{"formula": "monolayer ZrS2 contacted by PdTe2", "xc": "ML-r²SCAN+rVV10", "unrelaxed work of separation [J/m²]": 0.26}
{"formula": "monolayer PtSe2 on Au(110)", "xc": "ML-r²SCAN+rVV10", "unrelaxed work of separation [J/m²]": 0.95}
{"formula": "monolayer PdSe2 contacted by RuAl(110)", "xc": "ML-r²SCAN+rVV10", "unrelaxed work of separation [J/m²]": 3.59}
{"formula": "monolayer PtSe2 on Cd(0001)", "xc": "ML-r²SCAN+rVV10", "unrelaxed work of separation [J/m²]": 0.57}